Estimated by a model fitted to DFT

{"compound": "cubic InP", "space_group": "F-43m", "system": "extra In atom between lattice sites with F substituting for P as its nearest neighbour", "method": "ML-estimated HSE06", "binding energy (attraction positive) for F_P(0) + In_i(+1) + e⁻ → F_P–In_i(0) [eV]": 1.49}
{"compound": "Pt", "space_group": "Fm-3m", "system": "F_i, fcc", "method": "estimated r2SCAN", "activation energy for migration [eV]": 1}
{"compound": "4H-SiC", "system": "nearest-neighbor pair of a Mg_C substitution and lanthanum substituting for carbon", "method": "estimated HSE06", "remark": "shallow levels aren't counted", "+1/0 level, VBM-referenced [eV]": 1.74}
{"compound": "α-Al2O3", "system": "nearest-neighbour configuration of the Mg_Al substitutional defect and the I_O substitutional defect", "method": "ML-predicted HSE06", "binding energy (positive if they attract) (Fermi level at mid-gap) [eV]": 0.81}